Rough figures, taken from calculations and perturbed at random

* corundum (Al2O3), single Cl atom replacing O adjacent to Cl occupying one O site: approximate HSE06 binding energy (Fermi level at mid-gap) -0.17 eV
* HfO2, Si atom at an interstitial site carrying total charge +4, monoclinic: approximate r2SCAN migration barrier (within the (1 0 0) plane) 2.27 eV